Estimates, from a fitted model

For each compound: ML-estimated Young's modulus [GPa]; ML-estimated thermal conductivity k [W/(m K)]; ML-estimated characteristic Debye temperature [K]; ML-estimated formation enthalpy [eV/atom]
GaHf<sub>6</sub>N<sub>4</sub>Si, 292 11 390 -1.5
YCo3.85Cu0.15B, 199 18 440 -0.32
hexagonal Hf<sub>0.33</sub>Zr<sub>0.67</sub>B<sub>2</sub> (P6/mmm, No. 191), 528 110 820 -1.1
Ta0.2Fe0.8, 246 16 380 -0.10
ClH<sub>7</sub>O<sub>3</sub>, 22.9 2.0 330 -1.0
ZrHBi, 121 5.8 270 -0.50
Zr0.14Ta0.86C, 514 37 610 -0.78
Fe0.99Cr2.01N (P-6m2), 294 12 560 -0.31